At the ML-HSE06 + SOC level, the AlAsSb (Sb content 56.25%)/InGaP (In content 75%) heterojunction (substrate: InP(001)) (remark: this method failed a lab check) shows a hole barrier from AlAs0.4375Sb0.5625 into In0.75Ga0.25P of 0.4 eV.
According to ML-r²SCAN+rVV10, SiAlOxNy glass (Si:Al = 79:21, O:N = 63:37) (remark: a learned potential made the glass) has a tensile modulus of 144 GPa.
According to ML-r2SCAN meta-GGA, tetragonal Pd8In2Te in #123 has an E_form of -0.5 eV atom⁻¹.
According to ML-r²SCAN+rVV10 with HSE06 band edges, a Si vacancy in cubic NiSi64 in #215 (in the growth that favours it most) (remark: further charges may be stable) has an E_form (EF at midgap) of 3.3 eV.
At the ML-r²SCAN with HSE06 band edges level, Bi vacancy in BiVO3 in R-3 (remark: further charges may be stable) shows a (0/1−) thermodynamic transition level above the valence band edge of 0.6 eV.
At the ML-r²SCAN+rVV10 level, double-layer CrSbS4 (remark: this method failed a lab check) shows an interlayer separation energy of 0.27 J m⁻².
According to ML-HSE06 hybrid DFT, monoclinic Ra2SrIn2O6 in #15 has an estimated Eg of 2.8 eV.
At the ML-r2SCAN meta-GGA level, a (102)-oriented tetragonal YRhGa5 surface in #123 shows a workfunction of 4.1 eV.
According to ML-r²SCAN+rVV10, amorphous Co60Na29Zr11 oxide (remark: a learned potential made the glass) has a tensile modulus of 74 GPa.
According to ML-r2SCAN meta-GGA, non-crystalline Hf$_{0.63}$Y$_{0.37}$O$_{1.81}$ (remark: a learned potential made the glass) has a zero-frequency dielectric constant of 19.
At the ML-r²SCAN+rVV10 with HSE06 band edges level, Mg(0001)/SiO2(111) (α-cristobalite type) shows a Schottky barrier to the conduction band of 3.5 eV.
According to ML-r²SCAN with HSE06's shift, Zr0.61Ta0.3Si0.09O2.15 glass (remark: a learned potential made the glass; this method failed a lab check) has an estimated band gap energy by the Tauc method of 4.9 eV.